a tetragonal Ag3Ce2Li4Na3Cl18(101) slab (I-4) was studied in ML-r²SCAN, where its ionisation energy equals 6.66 eV.
orthorhombic FeCrB8 (Pnma) was studied in ML-r²SCAN, quasi-harmonic to first order, where its αV/3 at 300 K (r2SCAN) equals 5.4 ×10⁻⁶ K⁻¹.
orthorhombic AuNi2Sc6 (Immm) was studied in ML-r²SCAN, where its shear modulus μ equals 29.1 GPa.
monoclinic Ag2HgBr8 (C2/m) was studied in ML-r²SCAN+rVV10, where its effective mass of a hole (m*h) equals 1.78 mₑ.